a-Si0.63Ti0.37OxNy (N/(N+O) = 0.19) / ML-HSE06 (remark: a learned potential made the glass) / predicted gap with tail states: 3.25 eV
amorphous Ta2O5-doped SiO2 (13.6 mol% Ta2O5) / ML-r2SCAN (remark: a learned potential made the glass) / predicted gap with tail states: 4.26 eV